ML estimates for materials that may not exist (not first-principles results).

[ML-r²SCAN+rVV10] Ag(111) on a LiYF4(101) substrate (remark: this method failed a lab check): W_sep = 0.38 J m⁻²
[ML-r²SCAN+rVV10] Pd(111) on a ZrC(001) substrate (remark: this method failed a lab check): W_sep = 3.24 J m⁻²
[ML-r²SCAN+rVV10] AgMg(110) on an ε-TaN-structured TaN(11−20) substrate (remark: this method failed a lab check): W_sep = 1.57 J m⁻²
[ML-r²SCAN+rVV10] CuAu(101) on Pd-ended PdCoO2(0001) (delafossite structure) (remark: this method failed a lab check): W_sep = 3.73 J m⁻²
[ML-r²SCAN+rVV10] Sb(0001) on a TiSi(110) substrate (remark: this method failed a lab check): W_sep = 0.90 J m⁻²
[ML-r²SCAN+rVV10] Nb(110) on a ZnTiO3(10−14) substrate (remark: this method failed a lab check): W_sep = 2.41 J m⁻²
[ML-r²SCAN+rVV10] K(110) on a TaB(111) substrate (remark: this method failed a lab check): W_sep = 1.08 J m⁻²
[ML-r²SCAN+rVV10] TiN(001) on a CaSnO3(001) substrate (remark: this method failed a lab check): W_sep = 2.09 J m⁻²
[ML-r²SCAN+rVV10] Pd(111) on a W-terminated W2B(001) substrate (remark: this method failed a lab check): W_sep = 5.45 J m⁻²
[ML-r²SCAN+rVV10] Au(001) on Si-ended Mo3Si(110) (A15 structure) (remark: this method failed a lab check): W_sep = 2.76 J m⁻²
[ML-r²SCAN+rVV10] Pt(111) on a N-terminated tungsten carbide-structured TaN(10−12) substrate (remark: this method failed a lab check): W_sep = 2.34 J m⁻²
[ML-r²SCAN+rVV10] Ag(001) on ZrO2-ended BaZrO3(001) (cubic perovskite structure) (remark: this method failed a lab check): W_sep = 0.88 J m⁻²
[ML-r²SCAN+rVV10] Mo(110) on an YOF(0001) substrate (remark: this method failed a lab check): W_sep = 0.60 J m⁻²
[ML-r²SCAN+rVV10] Sb(0001) on LaOCl(001) (matlockite structure) (remark: this method failed a lab check): W_sep = 0.23 J m⁻²
[ML-r²SCAN+rVV10] Ni(111) on ReB2(10−10) (rhenium diboride structure) (remark: this method failed a lab check): W_sep = 4.88 J m⁻²
[ML-r²SCAN+rVV10] Pb(111) on a TaB(111) substrate (remark: this method failed a lab check): W_sep = 1.82 J m⁻²
[ML-r²SCAN+rVV10] Bi(0001) on MoB2(01−12) (rhombohedral MoB2 structure) (remark: this method failed a lab check): W_sep = 1.50 J m⁻²
[ML-r²SCAN+rVV10] Cu(111) on a MgF2(100) substrate (remark: this method failed a lab check): W_sep = 0.34 J m⁻²
[ML-r²SCAN+rVV10] Rh(111) on a TiC(001) substrate (remark: this method failed a lab check): W_sep = 3.74 J m⁻²
[ML-r²SCAN+rVV10] Sn(100) on an YF3(010) substrate (remark: this method failed a lab check): W_sep = 0.28 J m⁻²
[ML-r²SCAN+rVV10] Ta(110) on an Al-terminated V2AlC(0001) substrate (remark: this method failed a lab check): W_sep = 4.32 J m⁻²
[ML-r²SCAN+rVV10] AgMg(110) on a B-terminated YB2(0001) substrate (remark: this method failed a lab check): W_sep = 3.42 J m⁻²
[ML-r²SCAN+rVV10] RuAl(110) on a ThO2(110) substrate (remark: this method failed a lab check): W_sep = 1.25 J m⁻²
[ML-r²SCAN+rVV10] Y(0001) on Ta2O5(111) (B-type pentoxide structure) (remark: this method failed a lab check): W_sep = 2.80 J m⁻²